glassy Al2O3-La2O3-SiO2-Ta2O5 (molar ratio 28.5:27.6:37.4:6.5)
functional: an ML model of a learned potential
mass density ρ_m: 4.60 g cm⁻³

glassy S57As43
functional: an ML model of a learned potential
mass density ρ_m: 3.04 g cm⁻³

glassy As67Se26Ga7
functional: an ML model of a learned potential
mass density ρ_m: 4.57 g cm⁻³

glassy Se47Ga25Ge16Sb12
functional: an ML model of a learned potential
mass density ρ_m: 4.89 g cm⁻³

glassy SiO2-Al2O3-La2O3 (molar ratio 64.9:25:10.1)
functional: an ML model of a learned potential
mass density ρ_m: 3.11 g cm⁻³

glassy Te74Ga18Ge8
functional: an ML model of a learned potential
mass density ρ_m: 5.36 g cm⁻³

amorphous As58Ga7S29Te6
functional: an ML model of a learned potential
mass density ρ_m: 4.05 g cm⁻³

amorphous Si84Nb16 oxide
functional: an ML model of a learned potential
mass density ρ_m: 2.50 g cm⁻³

melt-quenched amorphous Si0.91Sc0.09OxNy (N/(N+O) = 0.33)
functional: an ML model of a learned potential
mass density ρ_m: 2.65 g cm⁻³

amorphous Si42La42Ta10Sc6 oxide
functional: an ML model of a learned potential
mass density ρ_m: 4.89 g cm⁻³

amorphous Al54Si46 oxynitride with 19% N
functional: an ML model of a learned potential
mass density ρ_m: 2.72 g cm⁻³

glassy Ge52Se35As13
functional: an ML model of a learned potential
mass density ρ_m: 4.72 g cm⁻³

glassy Al2O3-SiO2 (molar ratio 65.3:34.7)
functional: an ML model of a learned potential
mass density ρ_m: 2.78 g cm⁻³

glassy SiO2-TiO2-Y2O3 (molar ratio 52.2:39.1:8.7)
functional: an ML model of a learned potential
mass density ρ_m: 3.32 g cm⁻³

amorphous Sb37Sc35Al28 oxide
functional: an ML model of a learned potential
mass density ρ_m: 4.06 g cm⁻³

glassy Al0.53Si0.38Ta0.09O1.48N0.2
functional: an ML model of a learned potential
mass density ρ_m: 3.25 g cm⁻³

amorphous Si48Sr39Sc13 oxide
functional: an ML model of a learned potential
mass density ρ_m: 3.46 g cm⁻³

glassy Se40Sb36Si24
functional: an ML model of a learned potential
mass density ρ_m: 4.36 g cm⁻³

glassy S63Se17Ge15As5
functional: an ML model of a learned potential
mass density ρ_m: 2.66 g cm⁻³

glassy Al0.54Si0.29La0.17O0.95N0.47
functional: an ML model of a learned potential
mass density ρ_m: 3.70 g cm⁻³

glassy S56Ge28Se16
functional: an ML model of a learned potential
mass density ρ_m: 2.68 g cm⁻³

glassy SiO2-Al2O3-Y2O3-Sc2O3 (molar ratio 60.1:25.9:9.1:4.9)
functional: an ML model of a learned potential
mass density ρ_m: 2.94 g cm⁻³

amorphous Sb28Ga15As15Se42
functional: an ML model of a learned potential
mass density ρ_m: 5.21 g cm⁻³

amorphous Ge53Si14As18Se15
functional: an ML model of a learned potential
mass density ρ_m: 4.56 g cm⁻³